These calculated values have been blurred a little, so none is exact

With approximate HSE06, we obtain for a complex of a Ba_Hf substitution and scandium at a hafnium site in monoclinic HfO2 (P21/c) (remark: the host may rearrange around Ba_Hf–Sc_Hf(-1); the host may rearrange around Ba_Hf(0)) a pair binding energy at total charge -1 of 1.01 eV.